Estimated by a model fitted to DFT

Rh2P(100) [Fm-3m] on a Sr2Nb2O7(010) [Cmc21] substrate by ML-r²SCAN+rVV10 (remark: this method failed a lab check: work of separation) -> work of separation 1.2 J/m²
Fd-3m MgRh2O4(110) on F-43m GaSb(110) by ML-r²SCAN+rVV10 -> work of separation 1.9 J/m²